Learned estimates of DFT results for possibly hypothetical materials (not simulated directly).

When KHIBr [Pm, monoclinic] is calculated with ML-r2SCAN+rVV10, the E_coh with spin-orbit coupling is 2.43 eV atom⁻¹.
We ran ML-r2SCAN+rVV10 on C8H13I2ScO [P21] and found that its E_coh with spin-orbit coupling is 4.41 eV atom⁻¹.
We ran ML-r2SCAN+rVV10 on Cs2Ge2Sb [P4/mbm] and found that its E_coh with spin-orbit coupling is 2.76 eV atom⁻¹.
We ran ML-r2SCAN+rVV10 on WLa2Se6O18 [P3c1, trigonal] and found that its E_coh with spin-orbit coupling is 4.72 eV atom⁻¹.
We ran ML-r2SCAN on Mg3V2Zn2TeRu3 [Pmn21, orthorhombic] and found that its E_coh with spin-orbit coupling is 3.68 eV atom⁻¹.
We ran ML-r2SCAN on Zn4Cu3 [I4/mmm, tetragonal] and found that its E_coh with spin-orbit coupling is 2.61 eV atom⁻¹.
We ran ML-r2SCAN+rVV10 on YTlNa2Se4 [I-4, tetragonal] and found that its E_coh with spin-orbit coupling is 3.56 eV atom⁻¹.
We ran ML-r2SCAN on Sr2Y10B4Ir3Rh9 [P-4m2, tetragonal] and found that its E_coh with spin-orbit coupling is 5.60 eV atom⁻¹.
When ZrMn2Al10 [Cmcm] is calculated with ML-r2SCAN, the E_coh with spin-orbit coupling is 3.89 eV atom⁻¹.
When SnZn3Ag4Ba2 [P-4m2, tetragonal] is calculated with ML-r2SCAN, the E_coh with spin-orbit coupling is 2.57 eV atom⁻¹.
When Ga2Pd9Nb [R-3m, rhombohedral] is calculated with ML-r2SCAN, the E_coh with spin-orbit coupling is 4.55 eV atom⁻¹.
We ran ML-r2SCAN+rVV10 on TlGeICl2 [P21/m, monoclinic] and found that its E_coh with spin-orbit coupling is 2.68 eV atom⁻¹.
We ran ML-r2SCAN on Ti4Fe4Ba3 [P63/mmc, hexagonal] and found that its E_coh with spin-orbit coupling is 3.71 eV atom⁻¹.
When BiRu6Sc12 [Im-3, cubic] is calculated with ML-r2SCAN, the E_coh with spin-orbit coupling is 5.02 eV atom⁻¹.
We ran ML-r2SCAN on Ir3Ge4 [Pnma, orthorhombic] and found that its E_coh with spin-orbit coupling is 5.23 eV atom⁻¹.
We ran ML-r2SCAN on Ti3Co7Ir8Rh6 [P-1] and found that its E_coh with spin-orbit coupling is 5.68 eV atom⁻¹.
We ran ML-r2SCAN on Ru5NbZr4 [R-3m, rhombohedral] and found that its E_coh with spin-orbit coupling is 6.58 eV atom⁻¹.
We ran ML-r2SCAN on Sc5Sb [C2/m, monoclinic] and found that its E_coh with spin-orbit coupling is 4.07 eV atom⁻¹.
When C12H8NiIN2 [P21212, orthorhombic] is calculated with ML-r2SCAN+rVV10, the E_coh with spin-orbit coupling is 5.26 eV atom⁻¹.
When Ga2KPdRh [P4/nmm, tetragonal] is calculated with ML-r2SCAN, the E_coh with spin-orbit coupling is 3.61 eV atom⁻¹.
We ran ML-r2SCAN on AuGa3La4 [P4/mmm, tetragonal] and found that its E_coh with spin-orbit coupling is 4.10 eV atom⁻¹.
We ran ML-r2SCAN+rVV10 on SiGe2Zr [I-42d, tetragonal] and found that its E_coh with spin-orbit coupling is 5.00 eV atom⁻¹.
When Ba2YAuTe6 [Immm] is calculated with ML-r2SCAN+rVV10, the E_coh with spin-orbit coupling is 3.87 eV atom⁻¹.
When C15H18Cl2S2 [C2/c] is calculated with ML-r2SCAN+rVV10, the E_coh with spin-orbit coupling is 4.61 eV atom⁻¹.
We ran ML-r2SCAN on C20H10O18Sm2 [P-1, triclinic] and found that its E_coh with spin-orbit coupling is 5.70 eV atom⁻¹.
When HfAu6Zn5 [P2/m] is calculated with ML-r2SCAN, the E_coh with spin-orbit coupling is 3.17 eV atom⁻¹.
When C10H9I3N2 [P-1, triclinic] is calculated with ML-r2SCAN+rVV10, the E_coh with spin-orbit coupling is 4.65 eV atom⁻¹.
We ran ML-r2SCAN on HfTiCP [R3m] and found that its E_coh with spin-orbit coupling is 6.59 eV atom⁻¹.
We ran ML-r2SCAN+rVV10 on In3I2Cl [I4/mmm, tetragonal] and found that its E_coh with spin-orbit coupling is 2.42 eV atom⁻¹.
When OsScSi3 [Cmmm, orthorhombic] is calculated with ML-r2SCAN, the E_coh with spin-orbit coupling is 5.67 eV atom⁻¹.
We ran ML-r2SCAN on Ga4AuZr5 [P4/mmm, tetragonal] and found that its E_coh with spin-orbit coupling is 4.88 eV atom⁻¹.
We ran ML-r2SCAN on AuCoV2La2 [P3m1, trigonal] and found that its E_coh with spin-orbit coupling is 4.39 eV atom⁻¹.